Neural-network predictions for materials that may not exist (not calculations)

AlGa4S3Y2 (space group P-4m2, no. 115)
functional: ML-DFT-r2SCAN
volume per atom: 19.9 A^3/atom